# ML estimates for materials that may not exist (not simulated directly)

Calculations on amorphous In65Mg19Sn16 oxide with ML-r²SCAN (remark: a learned potential made the glass) yield a total dielectric constant (electronic + ionic) of 15.1.